{"compound": "AgPS4", "space_group": "C2/c", "method": "ML-r²SCAN and r²SCAN+rVV10", "optical permittivity ε_opt": 6.33}
{"compound": "Sr5(NO4)3Cl", "space_group": "P63/m", "method": "ML-r²SCAN", "optical permittivity ε_opt": 2.75}
{"compound": "Al1 In1 S2 Se1", "space_group": "Cc, No. 9", "method": "ML-r²SCAN", "clamped-ion permittivity ε∞ computed with the r2SCAN functional": 5.39}
{"compound": "B4 Cu4 S1 Se7", "space_group": "P2, No. 3", "method": "ML-HSE06", "optical permittivity ε_opt": 7.60}
{"compound": "magnesium metaborate (MgB2O4)", "space_group": "P21/c, No. 14", "method": "ML-HSE06", "optical permittivity ε_opt": 2.81}
{"compound": "Mo2 O7 Th2", "space_group": "Fd-3m, No. 227", "method": "ML-HSE06", "optical permittivity ε_opt": 5.21}
{"compound": "C26H36N2O2", "space_group": "P-1, No. 2", "method": "ML-HSE06", "optical permittivity ε_opt": 2.72}
{"compound": "Mg5 N6 O2 Sr1 Ta2", "space_group": "Imm2, No. 44", "method": "ML-r²SCAN", "optical permittivity ε_opt": 6.29}